Calculated results with some random noise added

crystal, case, method, result
wurtzite beryllium oxide, "Hfᵢ migration, 2+ charge state", approximate HSE06, migration barrier (within the (0 0 1) plane) 2.07 eV
zincblende zinc selenide, "vacancy-mediated titanium diffusion on the zinc sublattice, neutral charge state", approximate HSE06, migration barrier (in all three dimensions) 1.72 eV
tetragonal STO, "Hfᵢ migration, 4+ charge state", approximate r²SCAN, migration barrier (in all three dimensions) 3.31 eV
fcc rhodium metal, Heᵢ migration, approximate r²SCAN, migration barrier (in all three dimensions) 0.51 eV